Surrogate-model predictions

According to ML-predicted HSE06, Sn in place of one Si atom next to a V_N vacancy in beta-Si3N4 [P63/m] (remark: shallow levels aren't counted) has a +1/0 level relative to the VBM of 2.56 eV.
According to ML-HSE06, the nearest-neighbour pair of In on the O sublattice and one Zn atom in place of a host Ga atom in InGaZnO4 [P2/m] (an ordered alloy) (remark: shallow levels aren't counted) has a +4/+2 ionization level above the VBM of 1.39 eV.
According to estimated HSE06, Mg on the W sublattice next to substitutional Re on the W site in bulk 2H-WSe2 (remark: shallow levels aren't counted) has a ε(0/-1) above the valence band maximum of 0.29 eV.
According to ML-HSE06, Na replacing a Cu atom beside I in place of one O atom in Cu2O [Pn-3m] (remark: shallow levels aren't counted) has a E(+1/-1) − E_VBM of 1.46 eV.
At the surrogate HSE06 level, N on Si's site next to interstitial Fe in diamond cubic Si [Fd-3m] (remark: shallow levels aren't counted) shows a E(+1/0) − E_VBM of 0.44 eV.
At the ML-estimated HSE06 level, the In_Ga substitutional defect and Na occupying one Ga site on neighbouring sites in wurtzite GaN (remark: shallow levels aren't counted) shows a thermodynamic charge transition level (0/-1) from the valence band of 0.62 eV.
According to ML-predicted HSE06, a nearest-neighbor pair of an extra, interstitial Cr atom and substitutional F on the O sublattice in argutite (GeO2) (remark: shallow levels aren't counted) has a transition level above valence band (+2/+1) of 2.73 eV.
At the ML-HSE06 level, S on O's site next to a vacancy of Zr in ZrSiO4 [I41/amd] (remark: shallow levels aren't counted) shows a transition level above valence band (-1/-2) of 2.48 eV.
According to ML-predicted HSE06, the Cu-on-Al substitution in the first coordination shell of one N atom in an interstitial position in α-Al2O3 (remark: shallow levels aren't counted) has an energy of the +3/+2 transition above the valence band top of 0.13 eV.
According to surrogate HSE06, Cd on Zr's site next to Y on Zr's site in monoclinic ZrO2 (remark: shallow levels aren't counted) has a -1/-3 ionization level above the VBM of 1.55 eV.
At the ML-estimated HSE06 level, a single Cl atom replacing S as a nearest neighbour of the Cd_W substitutional defect in 2H-WS2 [P63/mmc] (remark: shallow levels aren't counted) shows a thermodynamic -1/-2 level above the valence band of 1.09 eV.
At the estimated HSE06 level, Sn on Hf's site next to interstitial Cr in monoclinic HfO2 [P21/c] (remark: shallow levels aren't counted) shows an energy of the +4/+3 transition above the valence band top of 1.12 eV.